Learned estimates of DFT results for possibly hypothetical materials (not simulated directly)

compound  symmetry  method  remark  result
amorphous Hf66Al22Si12 oxide  -  ML-r2SCAN+rVV10  a learned potential made the glass  density 7.5 g cm⁻³
ordered Cs$_{0.6}$K$_{0.4}$GdO$_2$  P-1  ML-DFT (r2SCAN)  -  optical permittivity ε$_{opt}$ 3.7